Machine-learning estimates, not calculations

| Compound | Theory | Remark | Result |
|---|---|---|---|
| tetragonal V3B2 (100) on top of orthorhombic InVO4 (011) | ML-r²SCAN+rVV10 | this method failed a lab check: work of separation | work of interfacial separation 3.1 J m-2 |
| monoclinic TaAs2 (20-1) on top of orthorhombic YGe (111) | ML-r²SCAN+rVV10 | - | work of interfacial separation 2.2 J m-2 |
| AuCu3-type TmIn3 (110) on top of orthorhombic In4Te3 (010) | ML-r²SCAN+rVV10 | this method failed a lab check: work of separation | work of interfacial separation 0.9 J m-2 |
| orthorhombic PtSi (101) on top of hexagonal LiPd (10-10) | ML-r²SCAN+rVV10 | - | work of interfacial separation 3.3 J m-2 |
| monoclinic NbAs2 (10-1) on top of cubic KCl (100) | ML-r²SCAN+rVV10 | this method failed a lab check: work of separation | work of interfacial separation 0.3 J m-2 |
| Ga (010) in contact with tungsten carbide-type TaN (10−10) | ML-r²SCAN+rVV10 | this method has passed no lab check, and failed one on pairs that react | work of separation (WoS) 1.4 J m-2 |
| P63/mmc Hf2S(10-12) on Pm-3m HfRu(110) | ML-r²SCAN+rVV10 | - | work of interfacial separation 3.8 J m-2 |
| cubic YMg (110) on top of tetragonal PbTiO3 (100) | ML-r²SCAN+rVV10 | this method failed a lab check: work of separation | work of interfacial separation 2.5 J m-2 |
| cubic PbS (110) on top of orthorhombic Rh2S3 (001) | ML-r²SCAN+rVV10 | - | work of interfacial separation 0.9 J m-2 |
| tetragonal CoSn2 (100) on top of orthorhombic BaPdS2 (110) | ML-r²SCAN+rVV10 | this method failed a lab check: work of separation | work of interfacial separation 0.7 J m-2 |
| hexagonal WN (0001) on top of CrB-type NiB (111) | ML-r²SCAN+rVV10 | - | work of interfacial separation 5.6 J m-2 |
| cubic YB6 (111) on top of rhombohedral RbHoO2 (0001) | ML-r²SCAN+rVV10 | this method failed a lab check: work of separation | work of interfacial separation 0.4 J m-2 |
| B27-TiB (101) on top of hexagonal MoTe2 (0001) | ML-r²SCAN+rVV10 | this method failed a lab check: work of separation | work of interfacial separation 1.7 J m-2 |
| AuCu3-type TmIn3 (110) on top of cubic HfW2 (110) | ML-r²SCAN+rVV10 | - | work of interfacial separation 3.4 J m-2 |
| orthorhombic SrHfO3 (010) on top of half-Heusler LiZnP (110) | ML-r²SCAN+rVV10 | - | work of interfacial separation 1.1 J m-2 |
| D0a TaNi3 (010) on top of tetragonal TiAl (101) | ML-r²SCAN+rVV10 | - | work of interfacial separation 4.6 J m-2 |